Surrogate-model predictions

orthorhombic HfO2 [Pca2_1, no. 29], Ag interstitial migration, polar orthorhombic, q=+2 by ML-predicted DFT-r2SCAN => migration barrier 1.67 eV
4H-SiC [P6_3mc, no. 186], W-on-C substitution paired with a Ga-on-Si substitution (WC–GaSi) by estimated DFT-HSE06 => E_bind for neutral pair from neutral constituents (positive means attraction) 3.14 eV
monoclinic ZrO2, Co at an interstitial site paired with an Al-on-Zr substitution (Co_{i}–Al_{Zr}) by surrogate DFT-HSE06 => E_bind for (Al_{Zr}-Co_{i})¹⁺ formed from Al_{Zr}¹⁻ + Co_{i}²⁺ (positive means attraction) 1.25 eV
diamond (C), substitutional Zn impurity paired with a substitutional N impurity (ZnC–NC) by estimated DFT-HSE06 => E_bind for (N_{C}-Zn_{C})¹⁻ formed from N_{C}¹⁺ + Zn_{C}²⁻ (positive means attraction) 4.52 eV
cubic GaSb, Cu at an interstitial site paired with a Fe-on-Ga substitution (Cu_{i}–Fe_{Ga}) by ML-estimated DFT-HSE06 => E_bind for (Fe_{Ga}-Cu_{i})⁰ formed from Fe_{Ga}¹⁻ + Cu_{i}¹⁺ (positive means attraction) 0.44 eV
monoclinic Ga2O3, N at an interstitial site paired with Be at an interstitial site (N_{i}–Be_{i}) by surrogate DFT-HSE06 (remark: shallow levels aren't counted) => trap level E_t − E_v (3+/1+) 1.4 eV
rutile TiO2 [P42/mnm], B on Ti's site next to Cu on Ti's site by ML-predicted DFT-HSE06 => E_bind for (B_{Ti}-Cu_{Ti})³⁻ formed from B_{Ti}¹⁻ + Cu_{Ti}²⁻ (positive means attraction) 0.27 eV
bixbyite In2O3, Cu at an interstitial site paired with a F-on-O substitution (Cu_{i}–F_{O}) by ML-estimated DFT-HSE06 (remark: shallow levels aren't counted) => trap depth E_c − E_t (3+/2+) 1.57 eV
α-GaN, Cl at an interstitial site paired with a F-on-N substitution (Cl_{i}–F_{N}) by ML-estimated DFT-HSE06 => E_bind for neutral pair from neutral constituents (positive means attraction) 2.29 eV
alpha-Al2O3 [R-3c, no. 167], Cu at an interstitial site paired with a Ge-on-Al substitution (Cu_{i}–Ge_{Al}) by surrogate DFT-HSE06 => E_bind for neutral pair from neutral constituents (positive means attraction) 3.66 eV
hexagonal Si3N4 [P6_3/m, no. 176], diffusion of N-site Te via N vacancies, β-phase, q=0 by estimated DFT-r2SCAN => migration barrier 5.14 eV
zincite (ZnO), Si-on-Zn substitution paired with a P-on-Zn substitution (SiZn–PZn) by surrogate DFT-HSE06 (remark: shallow levels aren't counted) => trap level E_t − E_v (5+/3+) 1.1 eV